Rough figures, taken from calculations and perturbed at random.

Note that the approximate HSE06 E_CBM - E(+/0) for the Mg–Al complex (Mg_C–Al_C) in cubic diamond (C) is about 4.82 eV.
The approximate r²SCAN functional places the energy of partitioning from InP into In₀.₅Al₀.₅As for substitutional Sn on the Al or In site at the In₀.₅Al₀.₅As/InP(001) heterointerface (1.43×10¹⁴ atoms/cm²) at about -0.02 eV.
Estimated band offset CBM(Al₀.₅Ga₀.₅N) − CBM(AlN) for the interface of AlN with Ga₀.₅Al₀.₅N, coherently strained to (101̄0)-oriented AlN (approximate HSE06 + spin-orbit coupling): about -0.5 eV.
Within the approximate r²SCAN+rVV10 with HSE06 band edges approximation, the band offset VBM(InGaAs₂) − VBM(Y₃TaO₇) for InGaAs₂(100) [zincblende (110)]/Y₃TaO₇(100) takes the value 2.4 eV.
The dopant energy when replacing phosphorus in the seventh atomic layer on the In₀.₅Ga₀.₅P side, referenced to the principal interface site for interfacial P-site As in the In₀.₅Al₀.₅P/In₀.₅Ga₀.₅P(001) heterostructure (1.55×10¹⁴ atoms/cm²), according to approximate r²SCAN, is 0.02 eV.
Approximate HSE06 predicts the highest TS energy among impurity hops for vacancy-mediated Zn diffusion on the La sublattice in hexagonal La₂O₃ (net charge -4) (remark: The guest and the vacancy have formal charges of one sign, so they may repel, and be kept together only by the definition) to be about 0.88 eV.
For PbBi2Te4 on Bi2Te3 (remark: this method failed a lab check: barrier for holes), the band offset VBM(Bi₂Te₃) − VBM(PbBi₂Te₄) at the approximate r²SCAN+rVV10 with HSE06 band edges level of theory is about -0.25 eV.
Density functional theory with approximate r²SCAN+rVV10 puts the work of separation without relaxation for monolayer PbI2 on TaS2 at 0.7 J/m2.
Q: What is the approximate HSE06 association energy (Fermi level at the conduction band minimum, positive if bound) for the Ti–C complex (Ti_Al–C_N) in AlN? A: -0.8 eV.
Based on approximate r²SCAN+rVV10 with HSE06 band edges, the band offset VBM(MoS₂) − VBM(ZrS₂) for hexagonal MoS₂(0001)/ZrS₂(0001) is estimated at 0.89 eV.
Density functional theory with approximate r²SCAN (VASP, unrelaxed, k points: 4) puts the segregation energy relative to the bulk for the P-doped a-Ti₀.₅₀Ge₀.₅₀/Ge contact (sample 1, dopant on Ge site 2 in plane 2, with 4 Ge neighbors) at -0.58 eV.
